At the ML-DFT-r2SCAN level, Bi₃Cl₂O₄Rb (space group Immm) shows a shear modulus of 18.3 GPa.
According to ML-DFT-r2SCAN, the (001) surface of VAl3C3 (space group P-42m) has a work function of 3.51 eV.
At the ML-DFT-r2SCAN level, C8H2CdCl2O4 (space group P21/c) shows a mh* of 6.0 m_0.
At the ML-DFT-r2SCAN level, Fe₂Pt₄Rh₃ (space group C2/m) shows a plasma energy ħω_p of 3.64 eV.
At the ML-r2SCAN+rVV10 with HSE06 band edges level, P-3m1 ZrS2(0001) on Pmc21 InGaN2(100) [wurtzite (11-20)], fit 2 shows a valence band discontinuity ΔEv (positive if higher in the film) of -0.59 eV.
According to ML-r2SCAN+rVV10 with HSE06 band edges, an Au(001)/LaScO₃(100) stack has a Schottky barrier Φn of 3.06 eV.
At the ML-DFT-r2SCAN level, Ba in Pd at 650 K shows a ΔG_seg (bulk → GB) of -1.42 eV.
At the ML-DFT-r2SCAN level, Sc₈Si₉Sr (space group Cmcm) shows a bulk modulus K of 94 GPa.